A fitted model's guesses:

* amorphous In9Se66Zn25: ML-r²SCAN+rVV10 (remark: a learned potential made the glass) formation energy -0.40 eV per atom
* GeInSi in P2/m, #10, (001) slab: ML-DFT-r2SCAN γ_surf 0.59 J m⁻²
* Ag3Dy4NaS8 in P21, #4: ML-DFT-r2SCAN conduction-band effective mass 0.77 m_e
* RbCuCoO2 in Fmmm: ML-r²SCAN+U hole eff. mass 3.5 m_e